| Compound | Functional | Remark | Young's modulus [GPa] |
|---|---|---|---|
| amorphous As–Sb–Se–S (7 at.% As, 37 at.% Sb, 10 at.% Se and 46 at.% S) | ML-r2SCAN+rVV10 | a learned potential made the glass | 19.3 |